These calculated values have been blurred a little, so none is exact

Formula, Space group, System, Theory, Remark, Result
monoclinic HfO2, P21/c, S on O's site next to interstitial O, approximate HSE06, S_O–O_i(0) has rearranged away from the named sites, E_b for S_O× + Oᵢ× → (S_O–Oᵢ)× (isolated defects minus complex) 1.92 eV
monoclinic gallium oxide, -, nearest-neighbor Si_Ga–V_O pair, approximate HSE06, -, E_b for neutral defects (isolated defects minus complex) -1.13 eV
m-zirconia, -, nearest-neighbor C_O–V_O pair, approximate HSE06, C_O–v_O(+8) is lower with its parts further apart; the host may rearrange around C_O–v_O(+8); C_O–v_O(+8) may not be converged; C_O(+6) may not be converged, E_b for C_O•••••• + V_O•• → (C_O–V_O)•••••••• (isolated defects minus complex) -2.25 eV
zinc-blende SiGe, F-43m, "Sb on Si's site next to Sb on Si's site, an ordered alloy", approximate HSE06, -, E_b for neutral defects (isolated defects minus complex) -0.38 eV
bixbyite In2O3, Ia-3, Ga on In's site next to a vacancy of In, approximate HSE06, -, E_b for Ga_In× + V_In′ → (Ga_In–V_In)′ (isolated defects minus complex) 0.56 eV
wurtzite gallium nitride, P6₃mc, nearest-neighbor Al_Ga–Cd_Ga pair, approximate HSE06, -, E_b for neutral defects (isolated defects minus complex) 0.4 eV
IGZO, P2/m, "nearest-neighbor Hf_In–V_Ga pair, an ordered alloy", approximate HSE06, Hf_In–v_Ga can rearrange into a lower defect; the host may rearrange around v_Ga(0); v_Ga can rearrange into a lower defect, E_b for E_F = E_v + E_g/2 (isolated defects minus complex) 0.84 eV
cubic gallium arsenide, -, nearest-neighbor N_As–Si_As pair, approximate HSE06, -, E_b for N_As× + Si_As′ → (N_As–Si_As)′ (isolated defects minus complex) -0.04 eV
4H-silicon carbide, P6₃mc, nearest-neighbor Al_Si–P_C pair, approximate HSE06, -, E_b for Al_Si′ + P_C• → (Al_Si–P_C)× (isolated defects minus complex) 0.94 eV
BN, F-43m, Be on B's site next to C on N's site, approximate HSE06, -, E_b for neutral defects (isolated defects minus complex) 1.74 eV
α-quartz SiO2, P3221, Hf on Si's site next to N on O's site, approximate HSE06, -, E_b for Hf_Si× + N_O× → (Hf_Si–N_O)× (isolated defects minus complex) -0.19 eV
corundum (alumina), -, nearest-neighbor Cl_O–Y_Al pair, approximate HSE06, -, E_b for neutral defects (isolated defects minus complex) 0.29 eV
HfZrO4, Pc, "Sr on Hf's site next to Y on Hf's site, an ordered alloy", approximate HSE06, the host may rearrange around Sr_Hf–Y_Hf(+1); the host may rearrange around Sr_Hf(+1), E_b for Sr_Hf• + Y_Hf× → (Sr_Hf–Y_Hf)• (isolated defects minus complex) 0.26 eV
cubic scandium oxide, -, nearest-neighbor Si_Sc–Hᵢ pair, approximate HSE06, -, E_b for Si_Sc• + Hᵢ• → (Si_Sc–Hᵢ)•• (isolated defects minus complex) 0.57 eV
MgO, Fm-3m, Li on Mg's site next to N on O's site, approximate HSE06, -, E_b for Li_Mg′ + N_O′ → (Li_Mg–N_O)′′ (isolated defects minus complex) -0.47 eV
hexagonal La2O3, P-3m1, N on O's site next to Zr on La's site, approximate HSE06, the host may rearrange around N_O–Zr_La(+6); N_O–Zr_La(+6) may not be converged; the host may rearrange around N_O(+5); N_O(+5) may not be converged, E_b for N_O••••• + Zr_La• → (N_O–Zr_La)•••••• (isolated defects minus complex) 0.05 eV
wurtzite aluminum nitride, P6₃mc, nearest-neighbor Ga_Al–O_N pair, approximate HSE06, -, E_b for Ga_Al× + O_N• → (Ga_Al–O_N)• (isolated defects minus complex) -0.03 eV
rutile titanium dioxide, -, nearest-neighbor Ga_Ti–Nb_Ti pair, approximate HSE06, sensitive to the host's soft mode, E_b for neutral defects (isolated defects minus complex) 2.85 eV